Estimates, from a fitted model

# ML-estimated thermal conductivity λ [W/(cm K)]; ML-estimated formation enthalpy [eV/atom]; ML-estimated temperature of fusion [kelvins]; ML-estimated volume per atom [Å³]
AlSBr7 [#7], 0.0079 -0.63 357 33.7
FeGaS3, 0.0376 -0.76 1230 19.05
Na3BSb2 [#14], 0.0186 -0.24 785 28.2
Tl3NbS4, 0.00447 -0.68 929 27.9
CdSbInTe, 0.0297 -0.30 987 33.8
GaSi2HO6, 0.0472 -2.62 1220 10.73
Cu2MgSe3, 0.096 -0.56 1098 21.0
Sn0.26Ge0.74, 0.080 0.02 804 25.3
LaRhSe2O, 0.0205 -1.77 1514 19.32
Rb3V2Se4, 0.0127 -1.17 1274 29.4
Ba0.86Sn0.14S, 0.0091 -2.11 1744 30.8
BiBr3HO10Rb, 0.0070 -0.47 639 15.91
LiYSe2, 0.0256 -1.93 1673 23.3
Tl3SbTe3, 0.00343 -0.24 626 33.4
Ho1.94Cu0.06O3, 0.065 -3.85 2603 14.60
Rb0.3Tl0.7Cl, 0.00412 -1.38 651 31.8